ThGeSe$_3$ (space group P2$_1$/m) / ML-DD-RSH-CAM with spin-orbit coupling / estimated band gap 1.51 eV
TiAlZnGeO$_6$ (space group R3m) / ML-PBE0 / estimated band gap 3.32 eV
CsEuBr3 (space group Pm-3m) / ML-hybrid DFT (HSE06) / estimated band gap 3.08 eV
BaLiAg$_3$S$_2$F$_2$ (space group Pbca) / ML-hybrid DFT (HSE06) / estimated band gap 2.21 eV
KPuAg$_3$Pb$_2$Cl$_{13}$ (space group Cmc2$_1$) / ML-hybrid DFT (HSE06) / estimated band gap 0.99 eV
GaBO$_3$ (space group C2/c) / ML-DD-RSH-CAM / estimated band gap 7.78 eV
KBeAcF$_6$ (space group P2$_1$/m) / ML-hybrid DFT (HSE06) / estimated band gap 9.48 eV
K$_2$Sn(SeO$_3$)$_2$ (space group C2/m) / ML-hybrid DFT (HSE06) / estimated band gap 4.17 eV
CsRbCaCl4 (space group Pnnm) / ML-hybrid DFT (HSE06) / estimated band gap 6.40 eV
LiInP$_2$Se$_6$ (space group C2) / ML-hybrid DFT (HSE06) / estimated band gap 2.10 eV
Hg$_2$GeF$_6$ (space group R3m) / ML-HSE06 with spin-orbit coupling / estimated band gap 3.16 eV
SmZrTaO$_6$ (space group P2$_1$2$_1$2$_1$) / ML-hybrid DFT (HSE06) (remark: 4f levels left out) / estimated band gap 5.77 eV
BaPt$_4$Si$_4$ (space group I4/m) / ML-hybrid DFT (HSE06) / estimated band gap 0.00 eV
K$_3$Zn$_7$InGe$_6$Sb$_{10}$ (space group R3c) / ML-hybrid DFT (HSE06) / estimated band gap 0.54 eV
ZnGaSe$_2$ (space group P4/nmm) / ML-hybrid DFT (HSE06) / estimated band gap 0.00 eV
Na$_2$Zn$_3$S$_2$O$_2$ (space group I$\bar{4}$m2) / an ML model of an optimally tuned hybrid with spin-orbit coupling / estimated band gap 3.89 eV
TiCu$_2$Pt$_9$ (space group P4/mmm) / ML-hybrid DFT (HSE06) / estimated band gap 0.00 eV
KZnGa$_2$P$_3$ (space group Ama2) / ML-hybrid DFT (HSE06) / estimated band gap 1.17 eV
PbOsO$_3$ (space group Fd$\bar{3}$m) / ML-hybrid DFT (HSE06) / estimated band gap 0.00 eV
Ga$_4$SiS$_4$ (space group Pa$\bar{3}$) / ML-HSE06 with spin-orbit coupling / estimated band gap 3.01 eV
Nd$_2$Te$_3$S$_{12}$ (space group C2/c) / ML-hybrid DFT (HSE06) (remark: 4f levels left out) / estimated band gap 2.04 eV
SrYCuSe$_2$S (space group Cmcm) / ML-hybrid DFT (HSE06) / estimated band gap 1.95 eV
Bi$_2$OS$_2$ (space group P2$_1$/c) / ML-HSE06+D3 / estimated band gap 1.96 eV
CdCr$_2$Se$_4$ (space group Fd$\bar{3}$m) / ML-evGW0 / estimated band gap 1.43 eV
AlZn$_2$GaTe$_2$P$_2$ (space group R3) / ML-hybrid DFT (HSE06) / estimated band gap 2.20 eV
Cs$_2$HgCdF$_6$ (space group P$\bar{1}$) / ML-hybrid DFT (HSE06) / estimated band gap 3.77 eV
Y$_6$SnSe$_3$S$_2$ (space group P1) / ML-hybrid DFT (HSE06) / estimated band gap 0.00 eV
Li$_2$BeZnSe$_2$S (space group C2) / ML-hybrid DFT (HSE06) / estimated band gap 3.95 eV
CdPtCl6 (space group Pbcn) / ML-hybrid DFT (HSE06) / estimated band gap 3.14 eV
Cs2Cd2Po2O (space group C2/m) / ML-hybrid DFT (HSE06) / estimated band gap 1.73 eV
AuFeTa$_2$O$_6$ (space group C2/m) / ML-hybrid DFT (HSE06) / estimated band gap 1.80 eV
SrPb5Se6 (space group C2/m) / ML-hybrid DFT (HSE06) / estimated band gap 1.24 eV